Within ML-DFT (r2SCAN), AsH4O6PTl2 [P-1] is found to have an effective longitudinal optical phonon frequency of 33 meV.